Values estimated by a neural network (not calculations)

Br2F11Rb [P-1]; ML-r²SCAN; estimated band gap: 4.10 eV
H in Al at 550 K; ML-r²SCAN; free energy of segregation to grain boundaries: -0.20 eV
crystalline V3HfN4–a-HfO2 interface; ML-r²SCAN (remark: a learned potential made the glass; this method failed a lab check); effective work function: 3.78 eV
AcHf2N3 [P-3m1], neutral missing N atom (VN), in the nitrogen-rich limit; ML-r²SCAN; formation energy: 3.79 eV
CoCuO4Pt [Imma], (110) face, from the bulk band edges; ML-r2SCAN+U; ionization energy: 5.31 eV
film of a-Al2Sr2O5 on monolayer WS2; ML-r2SCAN with hybrid band edges (remark: a learned potential made the glass; this method failed a lab check); electron barrier: 3.18 eV
TiCo2Ga/Ge(110) metal-semiconductor junction; ML-r2SCAN with HSE06 band edges (remark: this method failed a lab check); electron barrier: 0.44 eV
Pt3RhZr12 [Pmmm]; ML-r²SCAN; formation energy: -0.57 eV per atom
TiAl/c-BN(001) metal-semiconductor junction; ML-r2SCAN with HSE06 band edges (remark: this method failed a lab check); electron barrier: 2.81 eV
Ge3N4 [P63/m], Ce on Ge's site; ML-HSE (remark: further charges may be stable); transition level above valence band (0/-1): 3.16 eV
Ca3Hg9OS3Se8 [C2/c], 300 K; ML-r²SCAN; isotopically pure lattice thermal conductivity: 0.38 W/(m K)
AsCl5Rb2 [P21/c]; ML-r2SCAN+rVV10; estimated band gap: 3.66 eV